Machine-learning estimates, not calculations

a film of VRh3(110) [Pm-3m] on CaSnF6(01-12) [R-3] was studied in ML-predicted r2SCAN+rVV10 (remark: this method failed a lab check: work of separation), where its ideal work of separation equals 0.98 J/m^2. Within ML-predicted r2SCAN+rVV10, a film of MoN(10-11) [P6_3mc] on Pt(111) [Fm-3m] is found to have an ideal work of separation of 3.67 J/m^2. Within ML-predicted r2SCAN+rVV10, P3121 BaZnO2(10-10) on Fm-3m CeO2(111) is found to have an ideal work of separation of 1.24 J/m^2. Within ML-predicted r2SCAN+rVV10, a film of Nb3Au(100) [Pm-3n] on Ca3BN3(110) [P4/mmm] (remark: this method failed a lab check: work of separation) is found to have an ideal work of separation of 2.31 J/m^2. a film of Mn5Ge3(10-10) [P6_3/mcm] on BeTe(110) [F-43m] was studied in ML-predicted r2SCAN+rVV10 (remark: this method failed a lab check: work of separation), where its ideal work of separation equals 0.88 J/m^2. a film of InTaO4(010) [P2/c] on Fe2O3(10-11) [R-3c] was studied in ML-predicted r2SCAN+rVV10, where its ideal work of separation equals 1.52 J/m^2. Within ML-predicted r2SCAN+rVV10, a film of TiAlN2(001) [P4/mmm] [rock salt (100)] on NbO(110) [Pm-3m] is found to have an ideal work of separation of 2.08 J/m^2. a film of LaH2(111) [Fm-3m] on AgGaSe2(101) [I-42d] was studied in ML-predicted r2SCAN+rVV10 (remark: this method failed a lab check: work of separation), where its ideal work of separation equals 1.65 J/m^2. Within ML-predicted r2SCAN+rVV10, a film of CaWO4(112) [I4_1/a] on YOF(0001) [R-3m] is found to have an ideal work of separation of 0.88 J/m^2. Within ML-predicted r2SCAN+rVV10, a film of PtCoO2(0001) [R-3m] on Al5C3N(0001) [P6_3/mmc] (remark: this method failed a lab check: work of separation) is found to have an ideal work of separation of 3.82 J/m^2. a film of SrMg(110) [Pm-3m] on SrBiO3(011) [P2_1/c] was studied in ML-predicted r2SCAN+rVV10 (remark: this method failed a lab check: work of separation), where its ideal work of separation equals 3.64 J/m^2. Within ML-predicted r2SCAN+rVV10, P-3m1 CaCd2As2(10-11) on P42/ncm AuBr(001) is found to have an ideal work of separation of 0.29 J/m^2. a film of Nb(110) [Im-3m] on FeGa3(001) [P4_2/mnm] was studied in ML-predicted r2SCAN+rVV10 (remark: this method failed a lab check: work of separation), where its ideal work of separation equals 3.5 J/m^2. Within ML-predicted r2SCAN+rVV10, R-3m RbHoS2(0001) on I4/mmm Sm2O2Te(101) is found to have an ideal work of separation of 0.75 J/m^2. a Pd(111)/Sr-ended cubic perovskite-structured SrVO3(001) stack was studied in ML-predicted r2SCAN+rVV10 (remark: this method has passed no lab check, and failed one on pairs that react), where its ideal work of separation equals 1.5 J/m^2. a film of W(110) [Im-3m] on GaSe(0001) [P-6m2] was studied in ML-predicted r2SCAN+rVV10 (remark: this method failed a lab check: work of separation), where its ideal work of separation equals 0.98 J/m^2.